{"formula": "amorphous La0.58Si0.3Al0.12O1.023N0.418", "xc": "ML-r²SCAN", "remark": "a learned potential made the glass", "energy of formation (E_form) [eV atom⁻¹]": -2.81}
{"formula": "monoclinic Ga2Li2SeS3", "sg": "C2", "case": "neutral missing Se atom, Se-rich", "xc": "ML-r²SCAN", "defect formation energy [eV]": 3.12}
{"formula": "triclinic Cd5Zn15Te12O8", "sg": "P1", "case": "Te-on-Cd antisite defect", "xc": "ML-DD-RSH-CAM", "remark": "further charges may be stable", "(+/0) CTL above the VBM [eV]": 0.70}
{"formula": "tetragonal AgLiO", "sg": "I4/mmm", "xc": "ML-HSE", "ε_∞": 4.50}
{"formula": "rhombohedral In4ZnP4S", "sg": "R3m", "case": "B substitutional on P", "xc": "an ML model of the study of a defect (r²SCAN+rVV10, against HSE06's band edges)", "remark": "further charges may be stable", "defect formation energy at mid-gap under the most favorable growth conditions [eV]": 2.49}
{"formula": "In0.25Ga0.75As0.4375P0.5625/Cd0.5Mg0.5S0.4375Se0.5625 on Al0.6875Ga0.3125As(001)", "xc": "ML-HSE06 + spin-orbit coupling", "remark": "this method failed a lab check", "CBM of the second layer relative to the first layer [eV]": -0.18}
{"formula": "amorphous Ge15As19S41Te25", "xc": "ML-r²SCAN+rVV10", "remark": "a learned potential made the glass", "density [g/cm3]": 3.91}
{"formula": "monoclinic TiPbNaRbO4", "sg": "Pc", "xc": "ML-HSE", "predicted electronic band gap [eV]": 4.56}